A fitted model's guesses for possibly hypothetical materials (not calculations)

bilayer YTiS
functional: ML-r²SCAN+rVV10
remark: this method failed a lab check
interfacial work of separation: 0.40 J/m²

monolayer SnSe2 on VN(100)
functional: ML-r²SCAN+rVV10
work of adhesion W$_{adh}$ for rigid separation: 0.9 J/m²